Properties predicted by machine learning for materials that may not exist

Compound	Space group	System	Method	Remark	Result
Sr2CaSi4B2O14	I-42m	at 300 K	ML-DFT (r2SCAN)	-	lattice thermal conductivity without isotope scattering 2.16 W/m-K
SrCoBO$_{4}$	Pnma, No. 62	-	ML-r2SCAN+U	-	hole effective mass 4.3 m0
CuPGeSe$_{4}$	I-4, No. 82	-	ML-r2SCAN+rVV10	-	rigidity modulus 18.3 GPa
TiMnCu$_{2}$O$_{6}$	P2/m, No. 10	-	ML-DFT (r2SCAN)	-	average electron effective mass 2.08 m0
Ba$_{7}$Sr$_{8}$GaH$_{33}$	C2/c, No. 15	300 K	ML-DFT (r2SCAN)	-	lattice thermal conductivity without isotope scattering 2.86 W/m-K
glassy HfAlON (31.4 at.% Hf, 7.4 at.% Al, 36.1 at.% O and 25.1 at.% N)	-	-	ML-DFT (r2SCAN)	a learned potential made the glass	total dielectric constant (electronic + ionic) 21.5
ZnGeAsP	Cc, No. 9	-	ML-DFT (r2SCAN)	without LO-TO splitting	highest optical phonon frequency at Γ 373 1/cm
BaYPd$_{2}$	Fm-3m, No. 225	-	ML-DFT (r2SCAN)	-	bulk modulus K 59 GPa